Rough figures, taken from calculations and perturbed at random

cubic BN, C atom occupying a B site beside substitutional C on the B sublattice; approximate HSE06; complex binding energy with E_F at mid-gap: -0.91 eV
HfZrO4 (Pc), vacancy of Zr next to interstitial H, an ordered alloy; approximate HSE06 (remark: the host may rearrange around v_Zr–H_i(+2); a lower state of v_Zr–H_i(+2) may be missing; v_Zr(0) can rearrange into a lower defect; the host may rearrange around v_Zr(0); v_Zr can rearrange into a lower defect); energy released by the reaction v_Zr(0) + H_i(+1) + h⁺ → v_Zr–H_i(+2): 1 eV
α-quartz SiO2, B_Si-Mg_Si complex; approximate HSE06 (remark: the host may rearrange around Mg_Si(0)); binding energy (positive if they attract) (between neutral defects): 2.93 eV
GaN (P63mc), La on Ga moving with a neighbouring V_Ga in the -3 charge state, wurtzite; approximate r2SCAN; migration enthalpy (within the (0 0 1) plane): 2.49 eV
monoclinic ZrO2, F interstitial beside a Nb_Zr substitution; approximate HSE06 (remark: Nb_Zr–F_i can rearrange into a lower defect; the host may rearrange around F_i(0); F_i can rearrange into a lower defect); binding energy (positive if they attract) (between neutral defects): 2.87 eV
HfO2 (P21/c), In atom at an interstitial site with charge +1, monoclinic; approximate r2SCAN; activation energy for migration (within the (1 0 0) plane): 2.19 eV
α-Al2O3, nearest-neighbor pair of a vacant Al site and Y replacing an Al atom; approximate HSE06 (remark: Y_Al–v_Al can rearrange into a lower defect; v_Al can rearrange into a lower defect); energy gain upon Y_Al(0) + v_Al(-3) → Y_Al–v_Al(-3): 0.52 eV
diamond cubic Si (Fd-3m), nearest-neighbor pair of substitutional carbon on the silicon sublattice and carbon at a silicon site; approximate HSE06; thermodynamic charge transition level (0/-1) from the valence band: 0.65 eV